## two-layer Zn3Bi2S6
ML-r2SCAN+rVV10 results
remark: this method failed a lab check
W_sep: 0.462 J m-2